Surrogate-model predictions

Formula & Symmetry & Case & Method & Remark & Result \\
\hline
α-Al$_{2}$O$_{3}$ & - & C-for-Al substitution paired with a Li-for-Al substitution & estimated HSE06 hybrid DFT & shallow levels aren't counted & donor level (+/0) above E$_{v}$ 1.21 eV \\
CaF2 & Fm-3m & La on Ca's site next to Si on Ca's site & ML-predicted HSE06 hybrid DFT & shallow levels aren't counted & triple acceptor level (2-/3-) above E$_{v}$ 9.08 eV \\
zinc-blende InP & F$\bar{4}$3m & O-for-P substitution paired with a Te-for-P substitution & ML-estimated HSE06 hybrid DFT & shallow levels aren't counted & double donor level (2+/+) above E$_{v}$ 0.85 eV \\
argutite (GeO$_{2}$) & - & C-for-O substitution paired with a Nb-for-Ge substitution & estimated HSE06 hybrid DFT & shallow levels aren't counted & acceptor level (0/-) above E$_{v}$ 2.45 eV \\
HfSiO4 & I41/amd & Zr on Hf's site next to interstitial Cu & estimated HSE06 hybrid DFT & shallow levels aren't counted & donor level (+/0) above E$_{v}$ 5.35 eV \\
zinc-blende CdTe & F-43m & W on Cd's site next to interstitial H & surrogate HSE06 hybrid DFT & shallow levels aren't counted & transition level (+/-) above E$_{v}$ 1.36 eV \\
rutile SnO$_{2}$ & - & Na-for-Sn substitution paired with an Y-for-Sn substitution & ML-estimated HSE06 hybrid DFT & shallow levels aren't counted & acceptor level (0/-) above E$_{v}$ 1.1 eV \\
3C-SiC & - & interstitial H atom paired with an interstitial Na atom & estimated HSE06 hybrid DFT & shallow levels aren't counted & transition level (2+/0) above E$_{v}$ 1.22 eV \\
2H-WS2 & P63/mmc & Ga on W's site next to a vacancy of W & ML-predicted HSE06 hybrid DFT & shallow levels aren't counted & double acceptor level (-/2-) above E$_{v}$ 0.59 eV \\
beta-Ga$_{2}$O$_{3}$ & C2/m & vacancy on the O sublattice paired with an interstitial Li atom & ML-predicted HSE06 hybrid DFT & shallow levels aren't counted & transition level (3+/+) above E$_{v}$ 2.39 eV \\
α-quartz SiO$_{2}$ & - & C-for-Si substitution paired with an interstitial vanadium atom & ML-predicted HSE06 hybrid DFT & shallow levels aren't counted & donor level (+/0) above E$_{v}$ 5.01 eV \\
wurtzite AlN & - & C-for-N substitution paired with an interstitial C atom & ML-estimated HSE06 hybrid DFT & shallow levels aren't counted & transition level (3+/+) above E$_{v}$ 1.25 eV \\
diamond-cubic Ge & Fd$\bar{3}$m & C substitutional paired with a F substitutional & estimated HSE06 hybrid DFT & shallow levels aren't counted & triple acceptor level (2-/3-) above E$_{v}$ 0.75 eV \\
anatase TiO$_{2}$ & - & Y-for-Ti substitution paired with an interstitial Cl atom & estimated HSE06 hybrid DFT & shallow levels aren't counted & double acceptor level (-/2-) above E$_{v}$ 3.32 eV \\
bixbyite In$_{2}$O$_{3}$ & Ia$\bar{3}$ & Mo-for-In substitution paired with a vacancy on the O sublattice & ML-HSE06 hybrid DFT & shallow levels aren't counted & triple donor level (3+/2+) above E$_{v}$ 2.01 eV \\
β-Si$_{3}$N$_{4}$ & - & Ge-for-Si substitution paired with an interstitial C atom & surrogate HSE06 hybrid DFT & shallow levels aren't counted & transition level (2-/4-) above E$_{v}$ 5.6 eV \\
Si2N2O & Cmc21 & As on N's site next to I on O's site & ML-predicted HSE06 hybrid DFT & shallow levels aren't counted & transition level (+/-) above E$_{v}$ 4.64 eV \\
monoclinic HfO2 & P21/c & In on Hf's site next to interstitial N & estimated HSE06 hybrid DFT & shallow levels aren't counted & donor level (+/0) above E$_{v}$ 2.34 eV \\
tetragonal SrTiO3 & I4/mcm & Cl on O's site next to Sc on Ti's site & ML-HSE06 hybrid DFT & shallow levels aren't counted & donor level (+/0) above E$_{v}$ 0.51 eV \\
2H-MoS$_{2}$ & - & Hf-for-Mo substitution paired with an interstitial Cl atom & ML-predicted HSE06 hybrid DFT & shallow levels aren't counted & acceptor level (0/-) above E$_{v}$ 0.21 eV \\
hexagonal GaN & - & Na-for-Ga substitution paired with a Na-for-Ga substitution & ML-estimated HSE06 hybrid DFT & shallow levels aren't counted & triple acceptor level (2-/3-) above E$_{v}$ 1.55 eV \\
zircon (ZrSiO$_{4}$) & - & Sc-for-Zr substitution paired with a Sc-for-Zr substitution & estimated HSE06 hybrid DFT & shallow levels aren't counted & double acceptor level (-/2-) above E$_{v}$ 0.95 eV \\
zinc-blende GaSb & F-43m & B on Ga's site next to Mo on Ga's site & estimated HSE06 hybrid DFT & shallow levels aren't counted & donor level (+/0) above E$_{v}$ 0.35 eV \\
ordered Hf$_{0.5}$Zr$_{0.5}$O$_{2}$ & Pc & Cu-for-Zr substitution paired with an In-for-Zr substitution, atomically ordered alloy & ML-HSE06 hybrid DFT & shallow levels aren't counted & double acceptor level (-/2-) above E$_{v}$ 1.35 eV \\